AgScO2 in P-42_1m, no. 113 | ML-r2SCANh (remark: without LO-TO splitting) | top optical phonon 628 cm⁻¹
Mg2Au in Pnma | ML-DFT-r2SCAN | plasma frequency 6.34 eV
CaYIn4Sb2Au in P2_1/m, no. 11 | ML-DFT-r2SCAN | bulk modulus 54 GPa
MgBaTe2 in Pnma, no. 62 | ML-DFT-HSE06 | predicted band gap 1.94 eV
In2SrS4 in Cccm, no. 66 | ML-DFT-HSE06 | predicted band gap 3.29 eV
MgCuO2 in I-42d, no. 122 | ML-DFT-HSE06 | predicted band gap 2.78 eV
Sc2CaTe4 in Pnma, no. 62, migration of the calcium vacancy, ion charge: 2, path: the easiest | ML-HSE06 on a learned potential's paths | migration barrier 1.04 eV
Na3ErP2O8 (001) surface in P2_1/m, no. 11, from the bulk band edges | ML-DFT-r2SCAN (remark: 4f levels left out) | ionization potential 5.73 eV